Calculated results with some random noise added

Crystal, Space group, System, Functional, Remark, Result
m-HfO2, -, complex of Nb at the Hf position and C at the O position, approximate HSE06 hybrid DFT, -, transition level above valence band (-2/-3) 5.8 eV
corundum Al2O3, "R-3c, #167", "V_O-mediated N_O diffusion, q=-1", approximate HSE06 hybrid DFT, At the highest saddle the closed shell isn't the lowest electronic state, migration barrier (in all three dimensions) 5.21 eV
diamond cubic Si, Fd-3m, Al on Si's site next to B on Si's site, approximate HSE06 hybrid DFT, Al_Si–B_Si(0) may not be converged, binding energy (positive if they attract) (between neutral defects) 0.31 eV
HfZrO4, "Pc, #7", "complex of Si at the Hf position and Al at the Zr position, ordered alloy", approximate HSE06 hybrid DFT, the host may rearrange around Al_Zr–Si_Hf(+2); the host may rearrange around Al_Zr(+1), binding energy (positive if they attract) (Al_Zr(+1) + Si_Hf(+1) → Al_Zr–Si_Hf(+2)) 0.63 eV
monoclinic ZrO2, "P2_1/c, #14", "Ge interstitial migration, q=+4", approximate r2SCAN meta-GGA, -, migration barrier (within the (1 0 0) plane) 2.68 eV
w-AlN, -, complex of an Al vacancy and O at the N position, approximate HSE06 hybrid DFT, -, transition level below conduction band (0/-1) 3.67 eV
wurtzite GaN, -, complex of the H interstitial and Cd at the Ga position, approximate HSE06 hybrid DFT, -, binding energy (positive if they attract) (Cd_Ga(-1) + H_i(+1) → Cd_Ga–H_i(0)) 1.5 eV
tetragonal SrTiO3, "I4/mcm, #140", "Mn interstitial migration, q=+2, unpaired electrons: 3", approximate r2SCAN meta-GGA, "If the spin changes on the way, to 5 unpaired electrons, the barrier in r2SCAN in the smaller cell could be as low as 1.53 eV", migration barrier (in all three dimensions) 1.58 eV
wurtzite ZnO, P63mc, Ag on Zn's site, approximate HSE06 hybrid DFT, -, transition level above valence band (0/-1) 1.54 eV
β-Ga2O3, C2/m, Fe on Ga's site next to interstitial Li, approximate HSE06 hybrid DFT, -, transition level below conduction band (+2/+1) 3.44 eV
3C-SiC, "F-43m, #216", "vanadium interstitial migration, q=+2, unpaired electrons: 3", approximate r2SCAN meta-GGA, "If the spin changes on the way, to 1 unpaired electrons, the barrier in r2SCAN could be as low as 2.49 eV; If the spin changes on the way, to 1 unpaired electrons, the barrier in HSE06 could be as low as 2.58 eV", migration barrier (in all three dimensions) 2.71 eV
fcc Au, "Fm-3m, #225", V_Au-mediated Cu_Au diffusion, approximate r2SCAN meta-GGA, -, migration barrier (in all three dimensions) 0.76 eV
cubic Y2O3, Ia-3, Al on Y's site next to a vacancy of Y, approximate HSE06 hybrid DFT, the host may rearrange around Al_Y–v_Y(0), binding energy (positive if they attract) (between neutral defects) 1.21 eV
α-quartz SiO2, "P3_221, #154", complex of S at the O position and C at the Si position, approximate HSE06 hybrid DFT, C_Si–S_O can rearrange into a lower defect, binding energy (positive if they attract) (C_Si(0) + S_O(0) → C_Si–S_O(0)) 0.67 eV
zinc-blende GaAs, -, complex of Sn at the Ga position and N at the As position, approximate HSE06 hybrid DFT, -, binding energy (positive if they attract) (N_As(0) + Sn_Ga(+1) + 2 e⁻ → N_As–Sn_Ga(-1)) 0.21 eV
rutile GeO2, "P4_2/mnm, #136", "vanadium interstitial migration, q=+2, unpaired electrons: 3", approximate r2SCAN meta-GGA, -, migration barrier (along [0 0 1]) 1.27 eV